The numbers that follow are not calculations or measurements: all are machine-learned estimates of what the specified method would give. Some random noise has been added.

Evaluating the association energy (energy released on pairing, with all species neutral) for an extra S atom between lattice sites next to the P-on-N substitution in GaN with estimated HSE06 gives about 1.0 eV.
The neutral-pair binding energy (positive when the pair is more stable than its separate neutral parts) that estimated HSE06 assigns to one Sb atom in place of a host As atom and an interstitial Ti atom on neighbouring sites in InGaAs2 (P-4m2) is about 0.5 eV.
The estimated HSE06 result for the neutral binding energy (referenced to the two isolated neutral defects, positive if pairing is favoured) of the nearest-neighbour configuration of interstitial H and interstitial B in GaAs is 2.55 eV.
We consider an interstitial Co atom adjacent to the vanadium interstitial in monoclinic ZrO2, for which the estimated HSE06 binding energy (cost of moving the two defects far apart, all species neutral) is -0.1 eV.
System: CdTe (F-43m) containing one F atom in place of a host Te atom and the Hf interstitial as nearest neighbours; functional: estimated HSE06; pair binding strength (energy by which the neutral pair lies below its separate neutral constituents): about 1.7 eV.
For an adsorbed B atom and one As atom in place of a host S atom on neighbouring sites in monolayer WS2, we find the estimated HSE06 binding energy (neutral pair relative to its separate neutral parts, positive if bound) to be about 2.5 eV.
[estimated HSE06] The neutral-pair binding energy (positive when the pair is more stable than its separate neutral parts) for the Pt_i defect directly beside a single Ru atom replacing Y in bixbyite Y2O3 is about 1.83 eV.
Applied to the first-neighbour pair formed by the Ti_i defect and one P atom in place of a host O atom in θ-Al2O3 (remark: all defects neutral), estimated HSE06 gives the binding energy as 5.3 eV.
Modelling a single Be atom replacing Zn and a single Hf atom replacing Zn on neighbouring sites in zinc-blende ZnTe with estimated HSE06, one finds that the complex binding energy (sum of the two neutral formation energies minus that of the neutral pair) is 0.75 eV.
Here the neutral-pair binding energy for substitutional Nb on the Sn site as a nearest neighbour of an interstitial Ni atom in SnO2 (P42/mnm) is given by estimated HSE06 as about 0.2 eV.
System: Pt on the Ga sublattice and one vanadium atom in an interstitial position on neighbouring sites in InGaAs2; functional: estimated HSE06; neutral complex binding energy: 2.03 eV.
The neutral-state binding energy that estimated HSE06 assigns to an interstitial Mn atom adjacent to an interstitial Cu atom in HfZrO4 (Pc) is 0.4 eV.
Note that the estimated HSE06 neutral-pair binding energy (positive when the pair is more stable than its separate neutral parts) for Au occupying one Hf site with Ga substituting for Zr as its nearest neighbour in HfZrO4 (Pc) is about 0.7 eV.
